Values estimated by a neural network for possibly hypothetical materials:

compound, space group, case, theory, remark, result
Sr₁₀InSi₄Pd₅Pt₂, "R3̄m, rhombohedral", -, ML-DFT (r2SCAN), -, plasma frequency 2.20 eV
Zr2TiZn2NiN6, P3m1, -, ML-DD-r2SCANH with spin-orbit coupling, -, predicted band gap 1.57 eV
SnAs₂Te₄, "Cmcm, orthorhombic", -, ML-r2SCAN+rVV10, -, energy of formation -0.02 eV per atom
KₓAg₁₋ₓTaO₃ (x = 0.5)/CaGeO₃ heterojunction on SrHf₀.₂₅Ti₀.₇₅O₃(001), -, -, an ML model of a dielectric-dependent hybrid + SOC, this method failed a lab check, hole barrier from the first layer into the second 0.32 eV
MoMn₂, "Fd3̄m, cubic", -, ML-DFT (r2SCAN), -, energy of formation 0.14 eV per atom
InₓAl₁₋ₓP (x = 0.6875)/In₀.₈₇₅Al₀.₁₂₅As₀.₃₁₂₅P₀.₆₈₇₅ heterojunction on InP(001), -, -, ML-HSE06 + SOC, this method failed a lab check, electron barrier from the first layer into the second -0.40 eV
CaTh, "P3̄m1, trigonal", -, ML-DFT (r2SCAN), -, plasma frequency 2.66 eV
CdZnTe₂ (110)/Os interface, -, -, ML-DFT (r2SCAN), -, interface energy 2.10 J/m²
Cu3NbSeTe3, R3m, "(12-32) surface, from the bulk band edges", ML-DFT (r2SCAN), -, ionization potential 4.60 eV
YZrFe11Si55, P4/mmm, -, ML-DFT (r2SCAN), -, shear modulus 103 GPa
Ba₆As₃Br₂Cl, "P1̄, triclinic", -, ML-r2SCAN+rVV10, -, hole mass 4.6 m_e
Zr₂SbN, "R3̄m, rhombohedral", -, ML-r2SCAN+rVV10, -, energy of formation -1.25 eV per atom